Approximate values: calculated results with some random noise added.

For a system consisting of Bi in place of As or P at the interface of In0.5Al0.5As on InP(001) (1.43×10¹⁴ per cm²), the approximate r2SCAN bulk-to-interface segregation energy ΔE$_{seg}$ (In$_{0.5}$Al$_{0.5}$As bulk reference) is about -0.1 eV.
Checked the approximate PBE0 (−3/−4) charge transition level above the VBM for C on O's site next to Sr on Hf's site in monoclinic HfO2 (P21/c) and got about 4.32 eV.
For the tungsten–vacancy pair moving on the platinum sublattice in Pt (Fm-3m, fcc), the E$_a$ for diffusion at the approximate r2SCAN level of theory is about 3.07 eV.
The entry for Zn migration by the vacancy mechanism in CoSi2 (Fm-3m, fluorite-type, on Co's site, paired with a vacancy of Co) records the approximate r2SCAN highest TS energy among impurity hops as about 1.6 eV.
